Surrogate-model predictions

film of TaRu(101) on CrSi₂(101̄0) by ML-estimated r2SCAN+rVV10 (remark: this method failed a lab check: work of separation) -> work per unit area to separate the interface into two free surfaces 4.69 J m-2
film of V₆C₅(0001) on LiPb(101̄1) by ML-estimated r2SCAN+rVV10 -> work per unit area to separate the interface into two free surfaces 1.74 J m-2